Estimates, from a fitted model

For each compound: ML-estimated band gap [electron volts]; ML-estimated melting point [kelvins]; ML-estimated incompressibility [GPa]; ML-estimated linear thermal expansion coefficient [10⁻⁶/K]
Ti2MgO6 = 3.29 1808 160 8.4
InAlSe3 (space group Cc) = 2.35 1233 35 10.0
EuKGeO4 = 3.31 1602 73 11.4
Hg3Ga7NaGe3S20 = 2.94 1103 39 9.3
EuRb4P2S8 = 2.43 1092 21 24.5
Rb3P = 0.87 873 14 40.0
GaAs0.98Bi0.02 = 1.22 1392 73 6.0
MgSiTe3 = 1.52 1016 30 14.0
PbInO2I = 2.71 1174 45 15.3
CdLaNaSe3 = 2.45 1271 36 15.7
IrCo2InO6 = 1.06 1557 190 8.4
SnCl1.8F0.2 = 3.93 487 23 28.1
Ag2Li2GeO4 = 2.85 1108 72 12.2
Zr0.7776Sn0.0324Se2 = 0.95 1520 40 12.4
Sc0.94Yb0.06FeH6 = 1.97 938 77 16.8
Cs2SnBr0.37Cl5.63 = 4.31 792 10 40.0